Estimated by a model fitted to DFT

cubic Cu(111) grown on cubic Mg2Si(111) was studied in ML-estimated r²SCAN+rVV10 (remark: this method failed a lab check: work of separation), where its ideal work of separation equals 1.7 J m-2.

Within ML-estimated r²SCAN+rVV10, tetragonal CrO2(100) grown on cubic TaN(100) is found to have an ideal work of separation of 2.8 J m-2.

cubic Si(111) grown on orthorhombic K2Se3(110) was studied in ML-estimated r²SCAN+rVV10, where its ideal work of separation equals 1.4 J m-2.

Within ML-estimated r²SCAN+rVV10, hexagonal NbGe2(10-10) grown on tetragonal Ti5Se4(100) is found to have an ideal work of separation of 1.5 J m-2.

Within ML-estimated r²SCAN+rVV10, cubic YNi2(111) grown on TaN(11-20) [P-6m2] is found to have an ideal work of separation of 3.8 J m-2.

I41/amd Mo2N(001) on I4/mcm W2B(211) was studied in ML-estimated r²SCAN+rVV10, where its ideal work of separation equals 4.2 J m-2.

Fd-3m Ag2MoO4(110) on Pnma ThSe2(100) was studied in ML-estimated r²SCAN+rVV10, where its ideal work of separation equals 1.6 J m-2.

orthorhombic FeSe2(010) grown on cubic MgTe2(110) was studied in ML-estimated r²SCAN+rVV10, where its ideal work of separation equals 0.7 J m-2.